Neural-network predictions for possibly hypothetical materials (not first-principles results)

[ML-r2SCAN with HSE06 band edges] IrSiO4 (space group I41/amd), Ir vacancy, in the growth that favours it most (remark: further charges may be stable): defect formation energy of the +2 charge state for E_F at the valence band edge = 4.25 eV